formula & space group & case & functional & VBM depth below vacuum [eV] \\
\hline
zinc indate & Imma, no. 74 & (011) surface, from the bulk band edges & ML-HSE06 & 6.33 \\